Q: What does ML-HSE06 give for Lu on Pd's site in PdW4S8 (P63mc) (remark: further charges may be stable)?
A: The transition level above valence band (+1/0) is 1.06 eV.

Task: estimate the ML-HSE06 result for the point defect Dy_Cd in ordered Mg₀.₅Cd₀.₅SiP₂ (I-4) (remark: further charges may be stable; 4f levels left out).
Answer: transition level above valence band (+1/0) 2.04 eV

Task: estimate the ML-DD-RSH-CAM result for the point defect In_Ba in BaIn₂O₄ (P6₃) (remark: further charges may be stable).
Answer: transition level above valence band (+1/0) 4.11 eV

Q: What does ML-HSE06 give for the point defect Mo_Nb in Nb₂Pd₃Se₈ (Pbam) (remark: further charges may be stable)?
A: The transition level above valence band (+1/0) is 0.74 eV.

Q: What does ML-r²SCAN with HSE06 band edges give for the point defect Teᵢ in K₆ZnAs₂Te (R-3m) (remark: further charges may be stable)?
A: The transition level above valence band (+1/0) is 0.25 eV.

Q: What does ML-r²SCAN with HSE06 band edges give for the point defect Al_Zn in ZnZrNb₂O₈ (P2) (remark: further charges may be stable)?
A: The transition level above valence band (+1/0) is 4.13 eV.

Task: estimate the ML-HSE06 result for the point defect Al_Mg in ordered Mg₀.₁₂₅Cd₀.₈₇₅Te (F-43m) (remark: further charges may be stable).
Answer: transition level above valence band (+1/0) 1.77 eV

Task: estimate the ML-r²SCAN with HSE06 band edges result for the point defect Eu_Sr in SrNiF₆ (R-3m) (remark: further charges may be stable).
Answer: transition level above valence band (+1/0) 2.26 eV

Q: What does ML-HSE06 give for the point defect In_Zn in Cd₂ZnO₃ (Imm2) (remark: further charges may be stable)?
A: The transition level above valence band (+1/0) is 1.21 eV.

Q: What does ML-HSE06 give for the point defect Va_N in Ta₂Sb₂N₆O (P-1) (remark: further charges may be stable)?
A: The transition level above valence band (+1/0) is 2.05 eV.

Q: What does ML-r²SCAN+rVV10 with HSE06 band edges give for Fe on Ge's site in GeSb4S7 (P21/m) (remark: further charges may be stable)?
A: The transition level above valence band (+1/0) is 0.42 eV.

Task: estimate the ML-r²SCAN with HSE06 band edges result for S on O's site in BaCaAl4Si4O16 (P-3) (remark: further charges may be stable).
Answer: transition level above valence band (+1/0) 1.36 eV

Q: What does ML-HSE06 give for the point defect N_Se in Al₃PSe₃ (Cmc2₁) (remark: further charges may be stable)?
A: The transition level above valence band (+1/0) is 0.21 eV.

Task: estimate the ML-HSE06 result for the point defect Ag_Pd in AgPdF₄ (C2/c) (remark: further charges may be stable).
Answer: transition level above valence band (+1/0) 0.01 eV

Task: estimate the ML-HSE06 result for the point defect H_O in MgCoO₂ (P3m1) (remark: further charges may be stable).
Answer: transition level above valence band (+1/0) 1.92 eV

Task: estimate the ML-r²SCAN with HSE06 band edges result for the point defect Va_O in Ba₂(Se₂O₅)(SeO₃) (P-1) (remark: further charges may be stable).
Answer: transition level above valence band (+1/0) 2.02 eV

Q: What does ML-r²SCAN with HSE06 band edges give for the point defect Cr_Zn in Zn₃CrN₄ (Pmn2₁) (remark: further charges may be stable)?
A: The transition level above valence band (+1/0) is 1.88 eV.

Task: estimate the ML-HSE06 result for Si on Ga's site in Sr2GaGeN (P21/m) (remark: further charges may be stable).
Answer: transition level above valence band (+1/0) 0.46 eV

Task: estimate the ML-r²SCAN with HSE06 band edges result for Ge on Zr's site in ZrO2 (Pca21) (remark: further charges may be stable).
Answer: transition level above valence band (+1/0) 0.85 eV

Q: What does ML-DD-RSH-CAM give for the point defect Mg_Hg in ordered Mg₀.₇₅Hg₀.₂₅Se (P-43m) (remark: further charges may be stable)?
A: The transition level above valence band (+1/0) is 0.19 eV.

Q: What does ML-r²SCAN with HSE06 band edges give for the point defect O_Tb in Pr₃TbO₆ (R-3) (remark: further charges may be stable; 4f levels left out)?
A: The transition level above valence band (+1/0) is 1.18 eV.

Task: estimate the ML-HSE06 result for the point defect Pb_Cu in YCuTe₂ (P3m1) (remark: further charges may be stable).
Answer: transition level above valence band (+1/0) 1.07 eV

Q: What does ML-HSE06 give for Te vacancy in Cu2CdSiTe4 (I-42m) (remark: further charges may be stable)?
A: The transition level above valence band (+1/0) is 0.20 eV.

Q: What does ML-r²SCAN with HSE06 band edges give for the point defect Oᵢ in NaZnTiO₄ (P2₁/c) (remark: further charges may be stable)?
A: The transition level above valence band (+1/0) is 0.91 eV.

Task: estimate the ML-r²SCAN with HSE06 band edges result for the point defect F_O in Ba₃Nb₂O₂(PO₄)₄ (P-1) (remark: further charges may be stable).
Answer: transition level above valence band (+1/0) 3.55 eV

Q: What does ML-r²SCAN with HSE06 band edges give for the point defect N_Si in SrCaSi (Pnma) (remark: further charges may be stable)?
A: The transition level above valence band (+1/0) is 0.65 eV.

Task: estimate the ML-r²SCAN with HSE06 band edges result for the point defect N_O in STO (R3m) (remark: further charges may be stable).
Answer: transition level above valence band (+1/0) 1.48 eV

Task: estimate the ML-HSE06 result for the point defect O_P in ordered ZnGeAs₀.₅P₁.₅ (C2) (remark: further charges may be stable).
Answer: transition level above valence band (+1/0) 0.70 eV

Task: estimate the ML-DD-RSH-CAM result for the point defect Va_K in KSbSeS (P2₁/m) (remark: further charges may be stable).
Answer: transition level above valence band (+1/0) 0.14 eV

Q: What does ML-r²SCAN with HSE06 band edges give for the point defect Va_Te in CdIn₂P₂Te (Imm2) (remark: further charges may be stable)?
A: The transition level above valence band (+1/0) is 0.51 eV.

Task: estimate the ML-HSE06 result for the point defect In_Cd in CdGaPSe (R3m) (remark: further charges may be stable).
Answer: transition level above valence band (+1/0) 1.61 eV

Task: estimate the ML-HSE06 result for the point defect Feᵢ in Na₂FeS₃ (P2₁) (remark: further charges may be stable).
Answer: transition level above valence band (+1/0) 1.21 eV